Machine-learning estimates, not calculations

formula & method & remark & work of interfacial separation [J m-2] \\
\hline
cubic titanium nitride (100) grown on cubic trivanadium silicide (100) & ML-predicted r2SCAN+rVV10 & - & 2.67 \\
hexagonal chromium aluminum carbide (0001) grown on rhombohedral aluminum fluoride (0001) & ML-predicted r2SCAN+rVV10 & this method failed a lab check: work of separation & 0.89 \\